Sr8Sb5Cl in I-4 by ML-r2SCAN+rVV10 => electron effective mass m* 0.56 m₀